Properties predicted by machine learning for materials that may not exist (not simulated directly):

According to ML-r2SCAN, a cubic AlCd₂Fe₂GeAu₄(110) slab in Fm3̄m has a work function of 4.51 eV. At the ML-r2SCAN level, Nb3Fe8Al in R3m shows a plasma frequency of 2.50 eV. At the ML-r²SCAN+rVV10 level, hexagonal SnBe₄SrO₇ in P6₃mc shows a hole mass of 2.55 m_e. At the ML-r²SCAN+rVV10 level, C17H16O2Se in P-1 shows a mean electron effective mass of 5.9 electron masses. According to ML-r2SCAN, a neutral Ni vacancy (V_Ni) in tetragonal Zn₄PtNi₂ in I4/mmm (nickel-rich environment) has a formation energy of 0.84 eV. At the ML-r²SCAN+rVV10 level, a monoclinic GdNbO₄ (010)/orthorhombic Pd₂B (010) junction (remark: this method failed a lab check) shows a work of separation of 0.92 J/m². At the ML-r²SCAN+U level, NiCr2Ti3(PO4)6 in P1 shows a bulk modulus of 131 GPa. According to ML-HSE06, a rhombohedral Fe₂Si₂Te₉(0001) slab in R3 (from the bulk band edges) has an ionization potential of 5.20 eV. At the ML-r²SCAN+U level, monoclinic MgCdF₅ in C2/c shows a mean electron effective mass of 7.1 electron masses. According to ML-r²SCAN+rVV10, rhombohedral RbIClH in R3m has a hole mass of 2.01 m_e. According to ML-r2SCAN, monoclinic IrMgPb₂O₆ in C2/m has an estimated band gap of 0.00 eV. According to ML-r²SCAN with HSE06's shift, amorphous Si₀.₆₅W₀.₃₅O₂.₃₅ (remark: a learned potential made the glass; this method failed a lab check) has an estimated Tauc gap of 4.46 eV. At the ML-r²SCAN+rVV10 level, orthorhombic Ag₃Gd₂KSe₅ in Cmcm (at a temperature of 300 K) shows an isotopically pure lattice thermal conductivity of 0.83 W/(m K). According to ML-r2SCAN, the Y₅Si₃/Cd₂SeTe (001) interface has an interface energy of -1.34 J/m². According to ML-r2SCAN, amorphous Ge₀.₇₈Mg₀.₂₂O₁.₇₈ (remark: a learned potential made the glass) has a static dielectric constant of 7.7. At the ML-r²SCAN+U level, rhombohedral HfFeBiCaO₆ in R3 (remark: without LO-TO splitting) shows a highest zone-center phonon frequency of 715 cm⁻¹.